an ML model of a dielectric-dependent hybrid with spin–orbit coupling gives KNbO$_{3}$/AgNbO$_{3}$, (001) orientation, at the in-plane lattice constant of BaSnO$_{3}$ (remark: this method failed a lab check) a hole barrier from the first layer into the second of -0.4 eV.
an ML model of a dielectric-dependent hybrid with spin–orbit coupling predicts that β-(Al$_{0.75}$In$_{0.25}$)$_{2}$O$_{3}$/β-(Al$_{0.75}$Ga$_{0.25}$)$_{2}$O$_{3}$, (010) orientation, at the in-plane lattice constant of β-Ga$_{2}$O$_{3}$ (remark: this method failed a lab check) has a hole barrier from the first layer into the second of -0.1 eV.
an ML model of a dielectric-dependent hybrid with spin–orbit coupling gives LaAl0.25Sc0.75O3/BaSnO3 on La0.5Bi0.5ScO3(001) (remark: this method failed a lab check) a hole barrier from the first layer into the second of 0.6 eV.
an ML model of a dielectric-dependent hybrid with spin–orbit coupling gives SrSn$_{0.75}$Ti$_{0.25}$O$_{3}$/K$_{0.5}$Na$_{0.5}$TaO$_{3}$, (001) orientation, at the in-plane lattice constant of SrSn$_{0.75}$Ti$_{0.25}$O$_{3}$ (remark: this method failed a lab check) a hole barrier from the first layer into the second of -0.3 eV.
an ML model of a dielectric-dependent hybrid with spin–orbit coupling gives K0.5Ag0.5NbO3/PbTiO3 on KNbO3(001) (remark: this method failed a lab check) a hole barrier from the first layer into the second of -0.7 eV.
an ML model of a dielectric-dependent hybrid with spin–orbit coupling gives BiGaO3/KTaO3 on YAl0.5Lu0.5O3(001) (remark: this method failed a lab check) a hole barrier from the first layer into the second of 1.0 eV.
an ML model of a dielectric-dependent hybrid with spin–orbit coupling gives Na$_{0.5}$Ag$_{0.5}$SbO$_{3}$/NaNbO$_{3}$, (001) orientation, at the in-plane lattice constant of BaZr$_{0.25}$Ti$_{0.75}$O$_{3}$ (remark: this method failed a lab check) a hole barrier from the first layer into the second of 0.4 eV.
an ML model of a dielectric-dependent hybrid with spin–orbit coupling gives β-Al$_{0.25}$In$_{0.5}$Ga$_{1.25}$O$_{3}$/β-(Al$_{0.375}$Ga$_{0.625}$)$_{2}$O$_{3}$, (001) orientation, at the in-plane lattice constant of β-Al$_{1.25}$Ga$_{0.75}$O$_{3}$ (remark: this method failed a lab check) a hole barrier from the first layer into the second of 0.3 eV.
an ML model of a dielectric-dependent hybrid with spin–orbit coupling predicts that BiScO$_{3}$/Ba$_{0.5}$Sr$_{0.5}$ZrO$_{3}$, (001) orientation, at the in-plane lattice constant of NdScO$_{3}$ (remark: this method failed a lab check) has a hole barrier from the first layer into the second of 1.3 eV.
an ML model of a dielectric-dependent hybrid with spin–orbit coupling gives β-Al$_{0.75}$In$_{0.25}$GaO$_{3}$/β-(Al$_{0.375}$Ga$_{0.625}$)$_{2}$O$_{3}$, (010) orientation, at the in-plane lattice constant of β-Al$_{0.5}$Ga$_{1.5}$O$_{3}$ (remark: this method failed a lab check) a hole barrier from the first layer into the second of 0.0 eV.
an ML model of a dielectric-dependent hybrid with spin–orbit coupling gives β-Al1.5In0.25Ga0.25O3/β-AlGaO3 on β-AlGaO3(010) (remark: this method failed a lab check) a hole barrier from the first layer into the second of -0.2 eV.
an ML model of a dielectric-dependent hybrid with spin–orbit coupling gives β-AlGaO$_{3}$/β-(Al$_{0.75}$Ga$_{0.25}$)$_{2}$O$_{3}$, (010) orientation, at the in-plane lattice constant of β-AlIn$_{0.25}$Ga$_{0.75}$O$_{3}$ (remark: this method failed a lab check) a hole barrier from the first layer into the second of 0.1 eV.
an ML model of a dielectric-dependent hybrid with spin–orbit coupling predicts that β-(Al$_{0.625}$Ga$_{0.375}$)$_{2}$O$_{3}$/β-Al$_{0.75}$In$_{0.5}$Ga$_{0.75}$O$_{3}$, (−201) orientation, at the in-plane lattice constant of β-AlGaO$_{3}$ (remark: this method failed a lab check) has a hole barrier from the first layer into the second of -0.7 eV.
an ML model of a dielectric-dependent hybrid with spin–orbit coupling predicts that K$_{0.5}$Na$_{0.5}$Ta$_{0.75}$Sb$_{0.25}$O$_{3}$/YGa$_{0.75}$Lu$_{0.25}$O$_{3}$, (001) orientation, at the in-plane lattice constant of KTa$_{0.5}$Nb$_{0.5}$O$_{3}$ (remark: this method failed a lab check) has a hole barrier from the first layer into the second of -0.3 eV.
an ML model of a dielectric-dependent hybrid with spin–orbit coupling gives La$_{0.5}$Y$_{0.5}$Al$_{0.5}$In$_{0.5}$O$_{3}$/AgNbO$_{3}$, (001) orientation, at the in-plane lattice constant of AgTaO$_{3}$ (remark: this method failed a lab check) a hole barrier from the first layer into the second of -1.1 eV.
an ML model of a dielectric-dependent hybrid with spin–orbit coupling predicts that YLuO3/LaScO3 on LaScO3(001) (remark: this method failed a lab check) has a hole barrier from the first layer into the second of 0.4 eV.